Estimated by a model fitted to DFT

estimated r2SCAN+rVV10 predicts that Ca3BiN(110) on a Ca4Sb2O(001) substrate has a work of separation W_sep of 0.6 J m⁻².
estimated r2SCAN+rVV10 gives Mo(111) on a Gd3BiO3(20-1) substrate (remark: this method failed a lab check: work of separation) a work of separation W_sep of 2.93 J m⁻².
estimated r2SCAN+rVV10 gives Cu(111) on a CsICl2(10-11) substrate (remark: this method failed a lab check: work of separation) a work of separation W_sep of 1.5 J m⁻².
estimated r2SCAN+rVV10 predicts that Ni3Se2(10-11) on a BaZrO3(100) substrate (remark: this method failed a lab check: work of separation) has a work of separation W_sep of 0.95 J m⁻².
estimated r2SCAN+rVV10 gives cubic C(100) on a LaNbO4(110) substrate a work of separation W_sep of 0.98 J m⁻².
estimated r2SCAN+rVV10 gives LaRu2(111) on a CuGaS2(103) substrate (remark: this method failed a lab check: work of separation) a work of separation W_sep of 2.36 J m⁻².
estimated r2SCAN+rVV10 predicts that LaCu2(0001) on a CuAl2(110) substrate has a work of separation W_sep of 2.72 J m⁻².
estimated r2SCAN+rVV10 gives the SiO2(001) (α-cristobalite structure)/NiAl(110) interface (remark: this method failed a lab check: a work of adhesion's change between two substrates) a work of separation W_sep of 2.02 J m⁻².
estimated r2SCAN+rVV10 gives the Mo-terminated SrMoO3(001) (cubic perovskite structure)/Ce(001) interface (remark: this method has passed no lab check, and failed one on pairs that react) a work of separation W_sep of 2.86 J m⁻².
estimated r2SCAN+rVV10 predicts that TaN(10-11) (P-6m2) on an InGaP2(112) [zincblende (110)] substrate (remark: this method failed a lab check: work of separation) has a work of separation W_sep of 2.8 J m⁻².
estimated r2SCAN+rVV10 gives NiSi(111) on a SrMg2As2(0001) substrate (remark: this method failed a lab check: work of separation) a work of separation W_sep of 1.77 J m⁻².
estimated r2SCAN+rVV10 gives Fm-3m Pt(111) on Fd-3m PrPt2(110) a work of separation W_sep of 3.71 J m⁻².
estimated r2SCAN+rVV10 predicts that Y5Si3(0001) on an Al(111) substrate has a work of separation W_sep of 1.98 J m⁻².
estimated r2SCAN+rVV10 gives P42/mnm CoGa3(111) on Fm-3m Co(111) a work of separation W_sep of 3.17 J m⁻².
estimated r2SCAN+rVV10 predicts that MoSi2(001) on a ZrN(100) substrate has a work of separation W_sep of 3.06 J m⁻².
estimated r2SCAN+rVV10 gives R-3m GeSb2Te4(0001) on F-43m InAs(111)A a work of separation W_sep of 0.37 J m⁻².
estimated r2SCAN+rVV10 predicts that SiGe(110) on a Bi2Al4O9(010) substrate has a work of separation W_sep of 0.96 J m⁻².
estimated r2SCAN+rVV10 predicts that Ge(110) on a PbBi2S4(001) substrate has a work of separation W_sep of 1.31 J m⁻².
estimated r2SCAN+rVV10 predicts that Cu(100) on a HfSe3(001) substrate (remark: this method failed a lab check: work of separation) has a work of separation W_sep of 1.36 J m⁻².
estimated r2SCAN+rVV10 predicts that PtSe2(0001) on a Nb3Sn(111) substrate has a work of separation W_sep of 2.33 J m⁻².
estimated r2SCAN+rVV10 predicts that TiTe2(0001) on a TaIrTe4(001) substrate has a work of separation W_sep of 0.3 J m⁻².
estimated r2SCAN+rVV10 gives Fe(110) on SnO2-ended BaSnO3(001) (cubic perovskite structure) (remark: this method failed a lab check: a work of adhesion's change between two substrates) a work of separation W_sep of 2.36 J m⁻².
estimated r2SCAN+rVV10 predicts that PtGe(001) on a CuAu(001) substrate has a work of separation W_sep of 2.85 J m⁻².
estimated r2SCAN+rVV10 gives Ba2BiSbO6(11-20) on a CsF(100) substrate a work of separation W_sep of 0.39 J m⁻².